Estimates for ideal, clean interfaces

Within surrogate r2SCAN+rVV10, orthorhombic Pb₃O₄(110) on cubic BAs(111)B is found to have a work of separation of 1.72 J/m².
Within surrogate r2SCAN+rVV10, tetragonal Mo₂B(001) on cementite-type Cr₃C(011) is found to have a work of separation of 5.52 J/m².